crystal & space group & case & functional & remark & result \\
\hline
amorphous Si0.66La0.34O1.156N0.449 & - & - & ML-r2SCAN meta-GGA & a learned potential made the glass & estimated gap with tail states 3.4 eV \\
junction between In0.0625Ga0.9375N and Al0.5625Ga0.4375N, pseudomorphic on In0.0625Ga0.9375N(0001) & - & - & ML-HSE06 + SOC & this method failed a lab check & hole barrier from the first layer into the second 0.3 eV \\
Eu2NpO6Sr & No. 12 & Eu–Sr exchange defect, charge: 0 & ML-r2SCAN meta-GGA & - & energy to exchange two nearby atoms 0.3 eV \\
face-centered cubic elemental silver & - & single strontium impurity atom & ML-r2SCAN meta-GGA & - & heat of solution from its element 0.2 eV \\
amorphous Si0.82Sr0.18O1.192N0.419 & - & - & an ML model of a learned potential & - & density 2.9 g/cm³ \\
Ta2FeGa3 & P63/mmc & - & ML-r2SCAN meta-GGA & - & phonon-limited resistivity at 300 K 61 μΩ cm \\
monolayer BiOCl on Os(10-10) & - & - & ML-r2SCAN+rVV10 with HSE06 band edges & this method failed a lab check & electron barrier -0.2 eV \\
1L-GaTe contacted by Cd(0001) & - & - & ML-r2SCAN+rVV10 & - & unrelaxed work of separation 0.3 J/m² \\